In(101)–single-layer SnS interface | ML-r2SCAN+rVV10 with HSE06 band edges (remark: this method failed a lab check) | electron barrier 0.76 eV